Task: estimate the ML-HSE06 with spin-orbit coupling where it matters, averaged at 300 K, over all directions result for Sr$_3$MoN$_4$ (strontium molybdenum nitride) (Pmn2$_1$).
Answer: mean hole mass in HSE06 2.37 mₑ

Q: What does ML-r2SCAN give for Yb$_2$MgIrO$_6$ (ytterbium magnesium iridium oxide) (P2$_1$/c)?
A: The plasma frequency is 0.51 eV.

Q: What does ML-r2SCAN give for amorphous Y38Al36Hf19Si7 oxide (remark: a learned potential made the glass)?
A: The static dielectric constant is 14.1.

Q: What does ML-r2SCAN give for UMn$_2$Ge$_3$Ir$_3$ (Pnma)?
A: The plasma frequency is 2.09 eV.

Q: What does ML-r2SCAN+rVV10 with HSE06 band edges give for Pnma Sr2Sn(100) on P63/mmc MoS2(0001)?
A: The valence offset (film less substrate) is 1.14 eV.

Q: What does ML-r2SCAN give for Au$_5$Ga$_2$SiB$_2$ (P4/mbm)?
A: The bulk modulus is 124 GPa.

Q: What does ML-r2SCAN with HSE06 band edges give for a Bi-on-Y antisite defect (BiY) in YBi$_3$O$_6$ (yttrium bismuth oxide) (P2$_1$/c) (growth conditions giving the lowest defect formation energy) (remark: further charges may be stable)?
A: The formation energy with Fermi level in mid gap is 0.12 eV.

Q: What does an ML model of a dielectric-dependent hybrid + spin-orbit coupling give for LaInO3/BaSnO3 on BaSn0.5Ge0.5O3(001) (remark: this method failed a lab check)?
A: The hole barrier from the first layer into the second is 0.77 eV.

Task: estimate the ML-HSE06 result for Pt$_{25}$As$_{16}$S$_{59}$ glass (remark: a learned potential made the glass).
Answer: estimated gap without tail states 2.52 eV

Q: What does ML-r2SCAN give for the Cr-Zr-Pd compound Cr$_5$ZrPd$_6$ (Immm)?
A: The estimated band gap is 0.00 eV.

Task: estimate the ML-r2SCAN+rVV10 result for SnTiS$_6$ (tin titanium sulfide) (Pm) (remark: without LO-TO splitting).
Answer: top optical phonon 530 cm⁻¹

Q: What does ML-OFR2 give for Ti$_8$In$_8$Pd$_7$PtRh$_8$ (I$\bar{4}$m2)?
A: The energy of formation is -0.68 eV per atom.

Q: What does ML-r2SCAN give for the (100) surface of Si3Sn2AuS3N3 (P-1)?
A: The ionization potential is 5.29 eV.

Task: estimate the ML-r2SCAN result for Ti$_2$PoS (Cmcm).
Answer: shear modulus 44.3 GPa

Q: What does an ML model of the study of adsorption in HSE06 (starting from r2SCAN's structures) give for the (21$\bar{3}$1) surface of KSc$_3$O$_5$ (potassium scandium oxide) (P$\bar{6}$m2)?
A: The adsorption energy of F by HSE06 is -0.08 eV.

Q: What does ML-r2SCAN+rVV10 give for Mg(0001)/Ta-terminated Ta$_2$N(0001) (remark: this method failed a lab check)?
A: The work of separation is 2.98 J/m².

Q: What does ML-r2SCAN give for RuGa on AlGaSb2(001)?
A: The interface energy is 0.56 J/m².

Task: estimate the ML-r2SCAN result for Ga2TiO5 (P63/m) (remark: without LO-TO splitting).
Answer: top optical phonon 885 cm⁻¹

Q: What does ML-r2SCAN+rVV10 give for In$_{24}$Se$_{76}$ glass (remark: a learned potential made the glass)?
A: The formation energy is -0.29 eV/atom.

Task: estimate the ML model of a learned potential result for Ga$_{11}$Si$_{15}$As$_9$Te$_{65}$ glass.
Answer: density 4.85 g/cm³

Task: estimate the ML-r2SCANh result for Bi$_2$TiO$_5$ (bismuth titanium oxide) (Pnma) (remark: without LO-TO splitting).
Answer: top optical phonon 855 cm⁻¹

Task: estimate the ML-r2SCAN result for the Hf-Cu-Sn compound HfCuSn (P6$_3$mc).
Answer: energy of formation -0.28 eV per atom

Q: What does ML-r2SCAN give for a neutral C vacancy (VC) in Ti$_4$GaC$_2$ (titanium gallium carbide) (P6$_3$/mmc) (carbon chemical potential at its upper limit)?
A: The defect formation energy is 3.34 eV.

Q: What does ML-r2SCAN give for the Be_W + W_Be antisite pair in WBeSiC$_2$ (P3m1) (charge: 0)?
A: The energy to exchange two nearby atoms is 2.41 eV.

Task: estimate the ML-r2SCAN+U+rVV10 result for ZnSeO$_4$ (P$\bar{1}$).
Answer: energy of formation -1.10 eV per atom

Task: estimate the ML-r2SCAN+rVV10 with HSE06 band edges result for an Au(111) [Fm$\bar{3}$m]/IrF$_3$(11$\bar{2}$0) [R$\bar{3}$c] stack (remark: this method failed a lab check).
Answer: electron barrier 2.34 eV

Task: estimate the ML-r2SCAN result for SrSiPoSe$_2$ (Pnma).
Answer: estimated band gap 0.89 eV

Task: estimate the ML-r2SCAN result for β-NaCaAlF$_6$.
Answer: hole mass 30.7 m_e

Task: estimate the ML-r2SCAN result for YSc3Mn2GeAsC2 (P-1).
Answer: estimated band gap 0.00 eV

Task: estimate the ML-r2SCAN+rVV10 with HSE06 band edges result for interstitial In (In$_{i}$) in InSiPS (Cmc2$_1$) (remark: further charges may be stable).
Answer: transition level above valence band (+1/0) 1.00 eV

Task: estimate the ML-r2SCAN result for MgCa7O8 (P3m1).
Answer: static permittivity 13.3

Q: What does ML-r2SCAN with HSE06 band edges give for a Nb substitutional on Hf (NbHf) in K$_2$HfSeS$_2$ (Cmcm) (remark: further charges may be stable)?
A: The transition level above valence band (+1/0) is 1.46 eV.